compound, space group, system, theory, remark, result
Tl2Cr3S6, No. 166, -, ML-r2SCAN meta-GGA, -, estimated energy gap 0.00 eV
HfSc3Co2Au2N2, No. 123, -, ML-r2SCAN meta-GGA, -, incompressibility 159 GPa
AgRhS2, No. 156, -, ML-DD-RSH-CAM with spin-orbit coupling, -, estimated energy gap 1.53 eV
RaGeTeO6, No. 188, "Ge_i diffusion, ion charge: 2, path: the easiest", ML-HSE06 on a learned potential's paths, -, migration barrier 1.17 eV
NdCr3O6, R3, -, ML-HSE06 hybrid DFT, 4f levels left out, estimated energy gap 4.24 eV
Ba5Ta2O10, No. 36, -, ML-r2SCAN meta-GGA, -, average electron effective mass 0.97 m0
Bi2Ca3S6, R-3m, (0001) surface, an ML model of the study of adsorption in HSE06+D4 (starting from r2SCAN+rVV10's structures), -, HSE06-D4 Ead of H 1.21 eV
TlNbOCl4, No. 5, -, ML-r2SCAN meta-GGA, -, clamped-ion permittivity ε∞ computed with the r2SCAN functional 4.31
RaTeF6, C2/m, -, ML-r2SCAN meta-GGA, -, hole effective mass mh* 2.17 m0
melt-quenched amorphous Si0.37Mg0.35Al0.28O1.51, -, -, ML-r2SCAN meta-GGA, a learned potential made the glass, estimated band gap including tail states 4.20 eV
melt-quenched amorphous Te0.56Se0.26Ge0.18, -, -, ML-r2SCAN with HSE06's shift, a learned potential made the glass; this method failed a lab check, estimated Tauc gap 0.83 eV
VMoPtI6Br2, No. 2, -, ML-r2SCAN+U+rVV10, -, E_form -0.48 eV per atom
monolayer Sb2Te3 on TiC(100), -, -, ML-r2SCAN+rVV10, -, work per unit area to rigidly separate the interface 0.48 J/m2
(10-17)-oriented TiGdO2 surface, No. 166, -, ML-r2SCAN meta-GGA, -, surface formation energy 1.10 J/m2
amorphous Si83Mg17 oxynitride with 30% N, -, -, ML-r2SCAN+rVV10, a learned potential made the glass, Young's modulus (Y) 121 GPa
Ca2Al2Ge2Se, No. 166, -, ML-r2SCAN meta-GGA, -, E_form -1.00 eV per atom